Rough figures, taken from calculations and perturbed at random.

Estimated (1+/0) CTL above the VBM for the complex formed by a missing B atom and Be substituting for B in c-BAs (remark: at or just beyond a band edge in HSE06) (approximate HSE06 hybrid DFT): about -0.29 eV.
The approximate r2SCAN meta-GGA (1+/1-) CTL above the VBM for the complex formed by interstitial O and B substituting for C in 4H-SiC is about 1.1 eV.
What does approximate HSE06 hybrid DFT give for the (3-/4-) CTL above the VBM of C substituting for La in A-type La₂O₃ (remark: C_La(-3) can rearrange into a lower defect; C_La can rearrange into a lower defect; the host may rearrange around C_La(-4); the host may rearrange around C_La(-3))? 3.9 eV.
Our approximate PBE0 estimate of the (1+/0) CTL above the VBM for the complex formed by Si substituting for B and Si substituting for B in zinc-blende BN is about 4.6 eV.
According to approximate HSE06 hybrid DFT, the (2+/1+) CTL above the VBM for the complex formed by Mn substituting for Ga and As substituting for N in wurtzite GaN equals 0.23 eV.
The approximate HSE06 hybrid DFT number for the (2-/4-) CTL above the VBM of the complex formed by interstitial O and interstitial O in monoclinic HfO₂ (remark: O_i–O_i(-4) may not be converged) is about 2.66 eV.
If you need the (1+/0) CTL above the VBM for C on N's site next to P on Si's site in Si2N2O (Cmc21), approximate HSE06 hybrid DFT gives 0.92 eV.
In approximate HSE06 hybrid DFT, the (1-/2-) CTL above the VBM associated with Al on Si's site next to Al on Si's site in 4H-SiC (P63mc) is about 0.7 eV.
The (1+/0) CTL above the VBM that approximate PBE0 assigns to In substituting for Sn in rutile SnO₂ (P4₂/mnm) is 1.0 eV.
What does approximate r2SCAN meta-GGA give for the (6+/5+) CTL above the VBM of the complex formed by N substituting for O and F substituting for O in rutile SnO₂ (P4₂/mnm) (remark: F_O–N_O(+6) can rearrange into a lower defect; F_O–N_O(+6) may not be converged; F_O–N_O(+5) may not be converged; the host may rearrange around F_O–N_O(+5); the host may rearrange around F_O–N_O(+6))? about -1.1 eV.
Method: approximate HSE06 hybrid DFT; property: (1-/2-) CTL above the VBM; structure: the complex formed by Zr substituting for Y and Zr substituting for Y in C-type Y₂O₃; value: about 5.35 eV.
In the case of the complex formed by a missing O atom and F substituting for O in tetragonal rutile SnO₂, the (3+/1+) CTL above the VBM from approximate PBE0 is about 2.61 eV.
According to approximate HSE06 hybrid DFT, the (1+/0) CTL above the VBM for a vacancy of Zn next to interstitial H in wurtzite ZnO (P63mc) equals 0.28 eV.
